At the ML-r2SCAN+rVV10 with HSE06 band edges level, the point defect Se_Al in Al2Cd2Se5 (space group P-3m1) (at the allowed chemical potentials that minimize its formation energy) (remark: further charges may be stable) shows a defect formation enthalpy with the Fermi energy at midgap of 0.78 eV.

At the ML-r2SCAN with HSE06 band edges level, the point defect Li_Zn in ZnLaAsO (space group P4/nmm) (at the allowed chemical potentials that minimize its formation energy) (remark: further charges may be stable) shows a defect formation enthalpy with the Fermi energy at midgap of -0.53 eV.

According to ML-r2SCAN with HSE06 band edges, N on O's site in WO3 (space group P21/c) (in the growth that favours it most) (remark: further charges may be stable) has a defect formation enthalpy with the Fermi energy at midgap of 2.88 eV.

According to ML-r2SCAN with HSE06 band edges, Mg vacancy in MgSiP2 (space group I-42d) (in the growth that favours it most) (remark: further charges may be stable) has a defect formation enthalpy with the Fermi energy at midgap of 2.34 eV.

At the ML-r2SCAN with HSE06 band edges level, Na on Ca's site in BaCa2Si3O9 (space group P-1) (in the growth that favours it most) (remark: further charges may be stable) shows a defect formation enthalpy with the Fermi energy at midgap of -0.32 eV.

According to an ML model of the study of a defect (r2SCAN, against HSE06's band edges), the point defect Sb_Ge in Ga2ZnGeP4 (space group I-42m) (remark: further charges may be stable) has a formation energy of the defect with the Fermi level at mid-gap, under growth conditions that favour it of 1.31 eV.

According to ML-r2SCAN+rVV10 with HSE06 band edges, the point defect Al_Zn in ZnMg3Te4 (space group P-43m) (at the allowed chemical potentials that minimize its formation energy) (remark: further charges may be stable) has a defect formation enthalpy with the Fermi energy at midgap of -0.07 eV.

According to ML-r2SCAN with HSE06 band edges, Sr on As's site in Li2Sr2AsP (space group Pmc21) (in the growth that favours it most) (remark: further charges may be stable) has a defect formation enthalpy with the Fermi energy at midgap of 2.45 eV.

At the ML-r2SCAN+rVV10 with HSE06 band edges level, the point defect B_Ge in CuGe12Si16P3 (space group P1) (at the allowed chemical potentials that minimize its formation energy) (remark: further charges may be stable) shows a defect formation enthalpy with the Fermi energy at midgap of 0.60 eV.

At the ML-r2SCAN with HSE06 band edges level, the point defect Cl_O in Al2Sr2O5 (space group Fmmm) (at the allowed chemical potentials that minimize its formation energy) (remark: further charges may be stable) shows a defect formation enthalpy with the Fermi energy at midgap of 1.83 eV.

According to an ML model of the study of a defect (r2SCAN, against HSE06's band edges), the point defect H_i in Ti2PbO5 (space group C2) (remark: further charges may be stable) has a formation energy of the defect with the Fermi level at mid-gap, under growth conditions that favour it of 0.23 eV.

According to ML-r2SCAN with HSE06 band edges, the point defect Bi_K in Al2KGeAs (space group P-3m1) (at the allowed chemical potentials that minimize its formation energy) (remark: further charges may be stable) has a defect formation enthalpy with the Fermi energy at midgap of 1.70 eV.

According to ML-r2SCAN+rVV10 with HSE06 band edges, the point defect F_Te in ScSbTe3 (space group Pnma) (at the allowed chemical potentials that minimize its formation energy) (remark: further charges may be stable) has a defect formation enthalpy with the Fermi energy at midgap of 1.30 eV.

At the ML-r2SCAN with HSE06 band edges level, the point defect Te_Cd in Cd3Ca3Te2O12 (space group Ia-3d) (at the allowed chemical potentials that minimize its formation energy) (remark: further charges may be stable) shows a defect formation enthalpy with the Fermi energy at midgap of 0.54 eV.

At the ML-r2SCAN with HSE06 band edges level, the point defect N_Ge in AlNaGe (space group F-43m) (at the allowed chemical potentials that minimize its formation energy) (remark: further charges may be stable) shows a defect formation enthalpy with the Fermi energy at midgap of 3.21 eV.

According to an ML model of the study of a defect (r2SCAN, against HSE06's band edges), interstitial H in Hf3N4 (space group Pnma) (remark: further charges may be stable) has a formation energy of the defect with the Fermi level at mid-gap, under growth conditions that favour it of 0.85 eV.